Task: estimate the ML-r²SCAN with hybrid band edges result for the interface between a-Ti0.9Zr0.1O2 and GaN (remark: a learned potential made the glass; this method failed a lab check).
Answer: conduction band discontinuity (barrier for electrons) 0.62 eV

Task: estimate the ML-r²SCAN with hybrid band edges result for the interface between a-Ti0.7Zr0.3O2 and GaN (remark: a learned potential made the glass; this method failed a lab check).
Answer: conduction band discontinuity (barrier for electrons) 0.72 eV

Task: estimate the ML-r²SCAN with hybrid band edges result for the interface between a-Er0.6Si0.4O1.7 and GaN (remark: a learned potential made the glass; this method failed a lab check; 4f levels left out).
Answer: conduction band discontinuity (barrier for electrons) 2.55 eV

Q: What does ML-r²SCAN with hybrid band edges give for the interface between a-Y0.8Si0.2O1.6 and 1L MoTe2 (remark: a learned potential made the glass; this method failed a lab check)?
A: The conduction band discontinuity (barrier for electrons) is 2.83 eV.